# Properties predicted by machine learning for real and hypothetical materials (not first-principles results)

With ML-r²SCAN+rVV10, we obtain for the (10-13) face of FeAsB$_{4}$ [P6/mmm, no. 191] an E$_{surf}$ of 1.57 J m⁻².
With ML-DFT-r2SCAN, we obtain for the Mo impurity in Ir at T = 550 K a grain boundary segregation free energy of -0.16 eV.